Estimates, from a fitted model

compound | ML-estimated bandgap [eV]
Cd₁.₅Zn₀.₅SnGeP₄ is 1.55
C₄H₁₉Cs₁₉Hg₇Sb₄Se₁₉ (Cmcm, No. 63) is 1.89
CsInP2S7 is 2.91
BaSrGa4O8 is 4.73
CaNiSO is 1.25
LiCdAs is 0.60
Ta₀.₂Nb₁.₈GeO₆ is 2.32
K3.9Rb0.1CdI6 is 4.07
Cu2ZnSn0.95Ge0.05S4 (I-4) is 1.54
Si₀.₆Te₀.₂Pb₀.₈Se₀.₄ is 0.70
In2AgClO3 is 2.57
FeP₂HO₇ (P2₁, No. 4) is 2.67
AgTe₁₅ is 0.44
Sb₀.₉₂As₀.₀₈Se is 0.79
MgAs₂ is 1.58
KCdB₂.₉Nd₀.₁O₆ (C2/c, No. 15) is 3.91
Cd₂Pb₀.₅Pd₀.₅Cl₆ is 2.90
Rb2KGaP2 is 1.49
NaSbSGe is 1.33
H₆PtBr₂N₂ is 2.37
PbTa₂P₂O₁₁ is 3.80
B₀.₉₆Ga₀.₀₄ is 1.84
PCl₅ is 3.66
Lu₂HgO₄ is 3.39